InGa₇P₈ [P6̄m2] was studied in ML-DFT-HSE06, where its estimated band gap equals 2.00 eV.